Properties predicted by machine learning for known or invented materials (not calculations):

We ran ML-r²SCAN and r²SCAN+rVV10 on CsBiSe₂ (R3̄m) and found that its static dielectric constant is 39.3.
When RbCaF₃ (P2/m) is calculated with ML-r²SCAN+U and HSE06, the static dielectric constant is 7.4.
When RaPr₂MnSe₅ (I4/mcm) is calculated with ML-r²SCAN and PBEsol+U, the static dielectric constant is 21.6.
When Sr₃Ga₄O₉ (Cmm2) is calculated with ML-r²SCAN0, the static dielectric constant is 9.6.
We ran ML-r²SCAN and r²SCAN+rVV10 on ordered Rb₀.₅K₁.₅InI₃ (C2/c) and found that its static dielectric constant is 10.3.
We ran ML-r²SCAN+U+rVV10 and HSE06 on Cu₆PtO₈ (P1̄) and found that its static dielectric constant is 9.3.
We ran ML-r²SCANh on BaAcGaTiO₆ (F4̄3m) and found that its static dielectric constant is 41.0.
We ran ML-DFT-r2SCAN on CaRhIrP₂ (P3₂21) and found that its static dielectric constant is 45.5.
We ran ML-r²SCAN+U and HSE06 on MnH₂CPO₆ (C2/m) and found that its static dielectric constant is 5.91.
When NaTlZnSnS₄ (I4̄2m) is calculated with ML-r²SCAN+rVV10, the static dielectric constant is 20.2.
When Ni4B2S6O25 (P-3) is calculated with ML-DFT-r2SCAN, the static dielectric constant is 6.06.
When glaserite-type K₃YV₂O₈ is calculated with ML-DFT-PBEsol, the static dielectric constant is 14.1.
When monoclinic Ba₂TiO₄ is calculated with ML-DFT-r2SCAN, the static dielectric constant is 16.2.
When K₂TbInW₂O₁₀ (Pnnm) is calculated with ML-DFT-r2SCAN, the static dielectric constant is 13.0.
We ran ML-r²SCAN and r²SCAN+rVV10 on Ba₃Se₄I₂ (P6₃cm) and found that its static dielectric constant is 9.5.
We ran ML-r²SCAN+U, with HSE06's ε∞ on UV3O10 (P-1) and found that its static dielectric constant is 34.5.